Values estimated by a neural network

Q: What does ML-r2SCAN+rVV10 with HSE06 band edges give for molybdenum phosphide (0001) (P-6m2) on a xenon tetrafluoride (100) (P21/c) substrate (remark: this method failed a lab check)?
A: The electron barrier is 1.84 eV.

Q: What does ML-r²SCAN give for Cr6Ga3CN2 in P63/mcm?
A: The formation energy is -0.31 eV per atom.

Task: estimate the ML-r2SCAN+rVV10 result for Ra3Pa2S9 in P21/c, #14.
Answer: hole mass 1.87 m_e

Q: What does ML-r²SCAN give for Rh4Au in Immm, #71?
A: The estimated band gap is 0.00 eV.

Task: estimate the ML-HSE result for RaLa4Ti4O15 in P3c1 (remark: without LO-TO splitting).
Answer: highest zone-center phonon frequency 807 cm⁻¹

Q: What does an ML model of the study of adsorption in HSE06 (starting from r2SCAN+rVV10's structures) give for the (01-1) facet of La5Pa5S19 in P1, #1?
A: The adsorption energy of S by HSE06 is -1.03 eV.

Q: What does an ML model of a learned potential give for a-Sb27Si27Te17Se29?
A: The density is 4.44 g/cm³.

Task: estimate the ML-r²SCAN result for a-Sr35Te33Se32 (remark: a learned potential made the glass).
Answer: static dielectric constant 18.8

Task: estimate the ML-r2SCAN+rVV10 result for amorphous 48.1Ta2O5–37TiO2–14.8BaO (mol%) (remark: a learned potential made the glass).
Answer: density 6.68 g/cm³

Task: estimate the ML-r2SCAN+rVV10 result for amorphous 90SiO2–6ZrO2–4TiO2 (mol%) (remark: a learned potential made the glass).
Answer: density 2.38 g/cm³

Task: estimate the ML-HSE06+SOC result for the interface of AlGaSb (Al fraction 0.6875) with indium arsenide, coherently strained to (001)-oriented InP (remark: this method failed a lab check).
Answer: electron barrier from the first layer into the second -1.08 eV

Task: estimate the ML-r2SCAN+rVV10 with HSE06 band edges result for Bi2MoO6 (110) (Pca21) on top of ruthenium disulfide (100) (Pa-3).
Answer: valence offset (film less substrate) -1.21 eV

Q: What does ML-HSE06+SOC give for the interface of InGaAs (In fraction 0.75) with ZnS0.3125Se0.125Te0.5625, coherently strained to (001)-oriented In0.875Ga0.125As (remark: this method failed a lab check)?
A: The hole barrier from the first layer into the second is 0.27 eV.

Q: What does ML-r²SCAN give for Zn2CdTe3 in Cc?
A: The shear modulus is 20.6 GPa.

Q: What does ML-r²SCAN give for Cr3CuN in Cmcm, #63?
A: The estimated band gap is 0.00 eV.

Q: What does ML-r²SCAN give for the (001) facet of LaTa2Os2 in I4/mmm, #139?
A: The surface energy is 1.74 J/m².

Task: estimate the ML-r2SCAN with hybrid band edges result for the a-Ca2Nb2O7/gallium nitride insulator-semiconductor interface (remark: a learned potential made the glass; this method failed a lab check).
Answer: electron barrier 1.39 eV

Task: estimate the ML-B3LYP result for Co9Au4S8 in P-62m, #189.
Answer: estimated band gap 0.00 eV

Task: estimate the ML-r2SCAN with HSE06 band edges result for titanium monotelluride in contact with germanium (001) (remark: this method failed a lab check).
Answer: electron barrier 0.51 eV

Task: estimate the ML-r²SCAN result for Hf/Sc site exchange in Hf5ScN6 in C2/m, #12 (charge: 0).
Answer: energy to exchange two nearby atoms -0.05 eV

Task: estimate the ML-r2SCAN+rVV10 result for monolayer PdS2 on Bi(0001).
Answer: unrelaxed work of separation 0.35 J/m²

Q: What does ML-r²SCAN give for NbRh in contact with silicon (111), with interfacial S?
A: The interface energy is -0.63 J/m².

Q: What does ML-r²SCAN give for SrZrSi3O9 in P-6c2, #188 (remark: without LO-TO splitting)?
A: The highest zone-center phonon frequency is 1128 cm⁻¹.

Task: estimate the ML-r2SCAN+rVV10 result for amorphous 65.5In2O3–27.6SiO2–6.9Ga2O3 (mol%) (remark: a learned potential made the glass).
Answer: density 6.08 g/cm³